Surrogate-model predictions for known or invented materials.

Within ML-r2SCAN+rVV10 with HSE06 band edges, Pnma SrHfO3(001) on Fm-3m Cs2ZrCl6(110) is found to have a ΔE_v (SrHfO3 relative to Cs2ZrCl6) of 1.30 eV.